# Output of a DFT surrogate for materials that may not exist (not first-principles results)

[ML-DFT-r2SCAN] Zn₃₅PtO₃₆ (Amm2): bulk modulus B_0 = 148 GPa